{"compound": "triclinic KNa4Li7Ir4Cl24", "space_group": "P-1, #2", "method": "ML-HSE06 hybrid DFT", "estimated band gap [eV]": 3.38}
{"compound": "amorphous silicon-arsenic-selenium (46 at.% Si, 15 at.% As and 39 at.% Se)", "method": "ML-r2SCAN+D3", "remark": "a learned potential made the glass", "estimated band gap (tail states excluded) [eV]": 1.84}